Estimates from a network trained on simulations (not calculations):

At the ML-r²SCAN+rVV10 level, C13H10NO2As in C2 shows a gap to the next-higher conduction band of 0.0 eV. According to ML-r²SCAN+rVV10, C11Cl16Ag4I4N4 in P2/c has a gap to the next-higher conduction band of 0.0 eV. According to ML-r²SCAN, BaSrCaWO6 in P222 has a gap to the next-higher conduction band of 0.0 eV. At the ML-r²SCAN level, Ta3PPb2O12 in Pnnm shows a gap to the next-higher conduction band of 0.0 eV. At the ML-r²SCAN+rVV10 level, Cs6Rb4Li10Si5S20 in P21 shows a gap to the next-higher conduction band of 0.1 eV. According to ML-r²SCAN, Ba2O(SO4) in C2/m has a gap to the next-higher conduction band of 1.1 eV. According to ML-r²SCAN+rVV10, B14H13Sr3O3 in Cc has a gap to the next-higher conduction band of 0.1 eV. According to ML-r²SCAN, GdGa(PO4)2 in I-4m2 has a gap to the next-higher conduction band of 0.6 eV. According to ML-r²SCAN+rVV10, H7Ru2RhC6 in P21/c has a gap to the next-higher conduction band of 0.0 eV. According to ML-r²SCAN+rVV10, Cs4ZnP2 in R-3m has a gap to the next-higher conduction band of 1.0 eV. At the ML-r²SCAN level, Na3Ag5Ge3Bi2F27 in Pmc21 shows a gap to the next-higher conduction band of 0.5 eV. At the ML-r²SCAN+rVV10 level, CsRbO2 in P-62m shows a gap to the next-higher conduction band of 0.4 eV. At the ML-r²SCAN+rVV10 level, Y2SiAt2 in R-3m shows a gap to the next-higher conduction band of 2.4 eV. According to ML-r²SCAN, Na4Y3ScS8 in R-3m has a gap to the next-higher conduction band of 0.1 eV. At the ML-r²SCAN level, ScAl2CON in R-3m shows a gap to the next-higher conduction band of 0.4 eV. According to ML-r²SCAN, BaCoBi2O7 in C2 has a gap to the next-higher conduction band of 1.6 eV. According to ML-r²SCAN, RbNb6O15F in Amm2 has a gap to the next-higher conduction band of 0.1 eV. At the ML-r²SCAN+rVV10 level, C11H8ClN3O in P-1 shows a gap to the next-higher conduction band of 0.1 eV. According to ML-r²SCAN+rVV10, CsKWS4 in P21/m has a gap to the next-higher conduction band of 0.1 eV. At the ML-r²SCAN level, Ca6Ge2NF in Fm-3m shows a gap to the next-higher conduction band of 0.0 eV. At the ML-r²SCAN level, AcZnH5 in Cmcm shows a gap to the next-higher conduction band of 0.6 eV. According to ML-r²SCAN+rVV10, HfFeRuSi in F-43m has a gap to the next-higher conduction band of 0.0 eV. According to ML-r²SCAN, Ca4BiPO in I4mm has a gap to the next-higher conduction band of 0.3 eV. According to ML-r²SCAN, Li2AcBO4 in I-42m has a gap to the next-higher conduction band of 1.2 eV.